Estimates, from a fitted model

# ML-estimated melting point [K]; ML-estimated maximum zone-centre phonon frequency [cm⁻¹]; ML-estimated enthalpy of formation ΔH_f [eV/at.]; ML-estimated atomic volume [Å^3]; ML-estimated bulk modulus B [GPa]
PbI4 520 156 -0.32 44 10.8
AgNa4Te3 990 178 -0.9 29 22.0
CeGdTe3 1700 168 -1.6 32 54
Mg3I2Cl4 920 350 -1.9 27 21.7
MnPPt 1300 391 -0.60 14.7 136
BiCl 580 180 -0.64 31 20.1
PbLa2 1700 118 -0.64 34 46.3
Ga3CuI2Se2 960 301 -0.64 28 28.8
Ba2CeP2N6 1800 1146 -1.4 14.9 109
Sn4SrS9 1100 359 -0.76 24 35.2
CeCs8S6 1100 250 -1.5 39 18.9
F4Se 250 756 -1.7 15.7 10.8
BrCl 220 414 -0.12 31 7.5
HoS0.2475Te0.7425O0.006 2100 281 -1.8 26 74
CoNb2 1700 301 -0.13 15.5 202
SnCaGe 1100 228 -0.51 26 46.1
LaRb2Cl5 950 223 -2.5 31 20.1
Pd2Gd 1700 205 -0.9 18.4 122
FeLa3O6 2100 646 -3.3 15.4 124
NaSnF5 900 659 -2.8 15.3 28.1
F (Im-3m) 76 1106 -0.18 15.5 3.93
SnH12Na2O4Br6 460 2513 -1.0 16.2 13.8
PdRuBr5 540 278 -0.45 27 14.4
TbP5 1300 495 -0.65 20 63